Approximate values from a learned model for materials that may not exist (not calculations).

Task: estimate the ML-r²SCAN+rVV10 with HSE06 band edges result for monolayer WSSe (S side down) on an In(001) electrode (remark: this method failed a lab check).
Answer: electron barrier 0.4 eV

Q: What does ML-r²SCAN+rVV10 with HSE06 band edges give for monolayer SnSe<sub>2</sub> on a Cu(100) electrode (remark: this method failed a lab check)?
A: The electron barrier is 0.1 eV.

Q: What does ML-r²SCAN+rVV10 with HSE06 band edges give for monolayer h-BN on a ZrSiS electrode (remark: this method failed a lab check)?
A: The electron barrier is 3.7 eV.

Q: What does ML-r²SCAN+rVV10 with HSE06 band edges give for monolayer WSe<sub>2</sub> on a Sc(0001) electrode (remark: this method failed a lab check)?
A: The electron barrier is 0.7 eV.

Q: What does ML-r²SCAN+rVV10 with HSE06 band edges give for monolayer PdSe<sub>2</sub> on a CuZn(110) electrode (remark: this method failed a lab check)?
A: The electron barrier is 0.9 eV.

Task: estimate the ML-r²SCAN+rVV10 with HSE06 band edges result for monolayer arsenene on a Pb(110) electrode (remark: this method failed a lab check).
Answer: electron barrier 0.6 eV

Task: estimate the ML-r²SCAN+rVV10 with HSE06 band edges result for monolayer MoSSe (Se side down) on a CoSi<sub>2</sub>(110) electrode (remark: this method failed a lab check).
Answer: electron barrier 0.8 eV

Q: What does ML-r²SCAN+rVV10 with HSE06 band edges give for monolayer WS<sub>2</sub> on a Cu(111) electrode (remark: this method failed a lab check)?
A: The electron barrier is 0.6 eV.

Q: What does ML-r²SCAN+rVV10 with HSE06 band edges give for monolayer MoSSe (Se side down) on a Sb(01-12) electrode (remark: this method failed a lab check)?
A: The electron barrier is 0.7 eV.

Q: What does ML-r²SCAN+rVV10 with HSE06 band edges give for monolayer WSSe (S side down) on an Ir(110) electrode (remark: this method failed a lab check)?
A: The electron barrier is 0.8 eV.

Q: What does ML-r²SCAN+rVV10 with HSE06 band edges give for monolayer GaS on TiN(100) (remark: this method failed a lab check)?
A: The electron barrier is 0.2 eV.

Task: estimate the ML-r²SCAN+rVV10 with HSE06 band edges result for monolayer MoSi<sub>2</sub>N<sub>4</sub> on a Cu(110) electrode (remark: this method failed a lab check).
Answer: electron barrier 0.0 eV

Task: estimate the ML-r²SCAN+rVV10 with HSE06 band edges result for monolayer PtTe<sub>2</sub> on an Au(100) electrode (remark: this method failed a lab check).
Answer: electron barrier 0.8 eV

Task: estimate the ML-r²SCAN+rVV10 with HSE06 band edges result for monolayer SnS<sub>2</sub> on a TaS<sub>2</sub> electrode (remark: this method failed a lab check).
Answer: electron barrier 1.1 eV

Task: estimate the ML-r²SCAN+rVV10 with HSE06 band edges result for monolayer ZrS<sub>3</sub> on a TaN(100) electrode (remark: this method failed a lab check).
Answer: electron barrier 0.1 eV

Task: estimate the ML-r²SCAN+rVV10 with HSE06 band edges result for monolayer HfSe<sub>2</sub> on a Co(0001) electrode (remark: this method failed a lab check).
Answer: electron barrier 0.2 eV